Neural-network predictions for materials that may not exist:

At the ML model of a dielectric-dependent hybrid + SOC level, the β-Lu2O3/β-AlGa0.75In0.25O3 interface (substrate: β-Ga2O3(010)) (remark: this method failed a lab check) shows a conduction band offset of β-AlIn0.25Ga0.75O3 with respect to β-Lu2O3 of -1.07 eV.